| formula | functional | remark | result |
|---|---|---|---|
| GaSb/CdSe heterojunction, strained to In₀.₃₇₅Ga₀.₆₂₅As (001) | ML-HSE06 + spin-orbit coupling | this method failed a lab check | E_c(CdSe) - E_c(GaSb) -0.90 eV |
| In0.6875Al0.3125As0.4375P0.5625/AlAs0.625P0.375 on GaAs(001) | ML-HSE06 + spin-orbit coupling | this method failed a lab check | E_c(AlAs₀.₆₂₅P₀.₃₇₅) - E_c(In₀.₆₈₇₅Al₀.₃₁₂₅As₀.₄₃₇₅P₀.₅₆₂₅) -0.13 eV |
| In0.25Ga0.75As0.75Sb0.25/In0.0625Al0.4375Ga0.5As on InP(001) | ML-HSE06 + spin-orbit coupling | this method failed a lab check | E_c(In₀.₀₆₂₅Al₀.₄₃₇₅Ga₀.₅As) - E_c(In₀.₂₅Ga₀.₇₅As₀.₇₅Sb₀.₂₅) 0.45 eV |
| InAs0.4375P0.5625/Al0.1875Ga0.8125As0.625Sb0.375 on In0.25Al0.75As(001) | ML-HSE06 + spin-orbit coupling | this method failed a lab check | E_c(Al₀.₁₈₇₅Ga₀.₈₁₂₅As₀.₆₂₅Sb₀.₃₇₅) - E_c(InAs₀.₄₃₇₅P₀.₅₆₂₅) 0.53 eV |